{"formula": "a-LaTbO3/monolayer WSe2 interface", "xc": "ML-r²SCAN with hybrid band edges", "remark": "a learned potential made the glass; this method failed a lab check; 4f levels left out", "electron tunneling barrier [eV]": 2.91}
{"formula": "amorphous In1O0.91N0.39 on 4H-SiC", "xc": "ML-r²SCAN with hybrid band edges", "remark": "a learned potential made the glass; this method failed a lab check", "electron tunneling barrier [eV]": -1.85}
{"formula": "a-Si2N2O9/Ga2AsSb interface", "xc": "ML-r²SCAN with hybrid band edges", "remark": "a learned potential made the glass; this method failed a lab check", "electron tunneling barrier [eV]": 2.90}
{"formula": "amorphous Si0.6Al0.4O1.8 on monolayer WS2", "xc": "ML-r²SCAN with hybrid band edges", "remark": "a learned potential made the glass; this method failed a lab check", "electron tunneling barrier [eV]": 2.34}
{"formula": "a-AlInO3/GaN interface", "xc": "ML-r²SCAN with hybrid band edges", "remark": "a learned potential made the glass; this method failed a lab check", "electron tunneling barrier [eV]": -0.35}
{"formula": "amorphous Y2O3 on 3C-SiC", "xc": "ML-r²SCAN with hybrid band edges", "remark": "a learned potential made the glass; this method failed a lab check", "electron tunneling barrier [eV]": 2.61}
{"formula": "amorphous Ti0.9Hf0.1S1.22N0.52 on GaN", "xc": "ML-r²SCAN with hybrid band edges", "remark": "a learned potential made the glass; this method failed a lab check", "electron tunneling barrier [eV]": 0.33}
{"formula": "a-Zn2In2O5/GaN interface", "xc": "ML-r²SCAN with hybrid band edges", "remark": "a learned potential made the glass; this method failed a lab check", "electron tunneling barrier [eV]": -1.52}
{"formula": "a-Ti0.6Sr0.4O1.6/SiGe interface", "xc": "ML-r²SCAN with hybrid band edges", "remark": "a learned potential made the glass; this method failed a lab check", "electron tunneling barrier [eV]": 1.37}
{"formula": "a-Nb0.7Ge0.3O2.35/InAlAs2 interface", "xc": "ML-r²SCAN with hybrid band edges", "remark": "a learned potential made the glass; this method failed a lab check", "electron tunneling barrier [eV]": 0.58}
{"formula": "a-Ti0.8B0.2O1.38N0.35/GaN interface", "xc": "ML-r²SCAN with hybrid band edges", "remark": "a learned potential made the glass; this method failed a lab check", "electron tunneling barrier [eV]": 0.50}
{"formula": "amorphous Hf0.7La0.3O1.59N0.18 on Si3Ge", "xc": "ML-r²SCAN with hybrid band edges", "remark": "a learned potential made the glass; this method failed a lab check", "electron tunneling barrier [eV]": 1.80}
{"formula": "amorphous Y0.9Zr0.1O1.55 on GaN", "xc": "ML-r²SCAN with hybrid band edges", "remark": "a learned potential made the glass; this method failed a lab check", "electron tunneling barrier [eV]": 1.41}
{"formula": "a-Si0.9Ba0.1O1.9/4H-SiC interface", "xc": "ML-r²SCAN with hybrid band edges", "remark": "a learned potential made the glass; this method failed a lab check", "electron tunneling barrier [eV]": 2.67}
{"formula": "a-Al0.6Sc0.4O1.5/Ge interface", "xc": "ML-r²SCAN with hybrid band edges", "remark": "a learned potential made the glass; this method failed a lab check", "electron tunneling barrier [eV]": 2.90}
{"formula": "a-Sc0.8Al0.2O1.5/GaN interface", "xc": "ML-r²SCAN with hybrid band edges", "remark": "a learned potential made the glass; this method failed a lab check", "electron tunneling barrier [eV]": 1.91}
{"formula": "a-Nb0.9Ga0.1O2.4/GaN interface", "xc": "ML-r²SCAN with hybrid band edges", "remark": "a learned potential made the glass; this method failed a lab check", "electron tunneling barrier [eV]": 0.83}
{"formula": "a-Ca0.5Ta0.5O1.5N0.17/GaN interface", "xc": "ML-r²SCAN with hybrid band edges", "remark": "a learned potential made the glass; this method failed a lab check", "electron tunneling barrier [eV]": 1.63}
{"formula": "a-Si0.7In0.3O1.59N0.18/GaN interface", "xc": "ML-r²SCAN with hybrid band edges", "remark": "a learned potential made the glass; this method failed a lab check", "electron tunneling barrier [eV]": 1.17}
{"formula": "amorphous P0.9Si0.1O1.55 on GaN", "xc": "ML-r²SCAN with hybrid band edges", "remark": "a learned potential made the glass; this method failed a lab check", "electron tunneling barrier [eV]": 4.71}
{"formula": "a-InYO3/GaN interface", "xc": "ML-r²SCAN with hybrid band edges", "remark": "a learned potential made the glass; this method failed a lab check", "electron tunneling barrier [eV]": -0.57}
{"formula": "amorphous Hf0.9B0.1O1.95 on GaAs", "xc": "ML-r²SCAN with hybrid band edges", "remark": "a learned potential made the glass; this method failed a lab check", "electron tunneling barrier [eV]": 2.18}
{"formula": "a-ZrO0.8N0.8/3C-SiC interface", "xc": "ML-r²SCAN with hybrid band edges", "remark": "a learned potential made the glass; this method failed a lab check", "electron tunneling barrier [eV]": 0.96}
{"formula": "a-Hf0.6Ta0.4Se2.2/InP interface", "xc": "ML-r²SCAN with hybrid band edges", "remark": "a learned potential made the glass; this method failed a lab check", "electron tunneling barrier [eV]": 1.44}
{"formula": "a-Ta0.9Ge0.1O2.45/GaN interface", "xc": "ML-r²SCAN with hybrid band edges", "remark": "a learned potential made the glass; this method failed a lab check", "electron tunneling barrier [eV]": 1.30}
{"formula": "a-P0.6Zr0.4O2.3/monolayer MoTe2 interface", "xc": "ML-r²SCAN with hybrid band edges", "remark": "a learned potential made the glass; this method failed a lab check", "electron tunneling barrier [eV]": 1.58}
{"formula": "a-Ta0.7Mg0.3O2.05/monolayer WSe2 interface", "xc": "ML-r²SCAN with hybrid band edges", "remark": "a learned potential made the glass; this method failed a lab check", "electron tunneling barrier [eV]": 0.86}
{"formula": "a-Sn0.8Lu0.2O1.9/Ge interface", "xc": "ML-r²SCAN with hybrid band edges", "remark": "a learned potential made the glass; this method failed a lab check", "electron tunneling barrier [eV]": -0.25}
{"formula": "a-CaSiO3/GaN interface", "xc": "ML-r²SCAN with hybrid band edges", "remark": "a learned potential made the glass; this method failed a lab check", "electron tunneling barrier [eV]": 2.78}
{"formula": "amorphous Pr0.9Ta0.1O1.6 on monolayer WSe2", "xc": "ML-r²SCAN with hybrid band edges", "remark": "a learned potential made the glass; this method failed a lab check; 4f levels left out", "electron tunneling barrier [eV]": 2.90}
{"formula": "a-Sn0.9Ho0.1O1.95/GaN interface", "xc": "ML-r²SCAN with hybrid band edges", "remark": "a learned potential made the glass; this method failed a lab check; 4f levels left out", "electron tunneling barrier [eV]": -1.05}
{"formula": "a-TaO1.52P0.65/GaN interface", "xc": "ML-r²SCAN with hybrid band edges", "remark": "a learned potential made the glass; this method failed a lab check", "electron tunneling barrier [eV]": 0.85}